Estimated by a model fitted to DFT

palladium monosilicide (101) (Pnma) on potassium tetrachloropalladate(II) (100) (P4/mmm) by surrogate r2SCAN+rVV10 (remark: this method failed a lab check: work of separation) => work of separation 0.4 J/m²
aluminum(001)–Fe2P-type palladium silicide (0001) interface by surrogate r2SCAN+rVV10 (remark: this method has passed no lab check, and failed one on pairs that react) => work of separation 3.1 J/m²
aluminum(111)–boron nitride (110) (zinc blende type) interface by surrogate r2SCAN+rVV10 (remark: this method failed its lab check) => work of separation 1.11 J/m²
strontium zirconate (001) (Pnma) on strontium stannate (001) (Pnma) by surrogate r2SCAN+rVV10 => work of separation 3.28 J/m²
nickel subsulfide (10-11) (R32) on sodium(100) (Im-3m) by surrogate r2SCAN+rVV10 => work of separation 1.25 J/m²
Pm-3m YPt3(111) on R-3m Sb2Te3(0001) by surrogate r2SCAN+rVV10 (remark: this method failed a lab check: work of separation) => work of separation 1.29 J/m²
ThGe(100) (Fm-3m) on silicon(100) (Fd-3m) by surrogate r2SCAN+rVV10 (remark: this method failed a lab check: work of separation) => work of separation 1.78 J/m²
lanthanum(100) (Fm-3m) on tantalum monoboride (010) (Cmcm) by surrogate r2SCAN+rVV10 => work of separation 3.39 J/m²
trinickel diselenide (01-12) (R32) on copper diselenide (101) (Pnnm) by surrogate r2SCAN+rVV10 => work of separation 0.74 J/m²
strontium(111)–CuAl2-type ditantalum silicide (112) interface by surrogate r2SCAN+rVV10 (remark: this method has passed no lab check, and failed one on pairs that react) => work of separation 1.91 J/m²
gallium(100) (Cmce) on thorium disulfide (001) (Pnma) by surrogate r2SCAN+rVV10 (remark: this method failed a lab check: work of separation) => work of separation 0.99 J/m²
palladium diarsenide (111) (Pa-3) on Co2MnSn(111) (Fm-3m) by surrogate r2SCAN+rVV10 => work of separation 3.37 J/m²